Estimated by a model fitted to DFT

* W2B(001) (I4/mcm) on top of K(100) (Im-3m): ML-r2SCAN+rVV10 work of separation 1.18 J/m²